Calculated results with some random noise added

At the approximate HSE06 hybrid DFT level, C on Si's site next to interstitial Li in diamond cubic Si (Fd-3m) shows a binding energy E_b (neutral pair from neutral constituents, isolated defects minus complex) of -0.7 eV.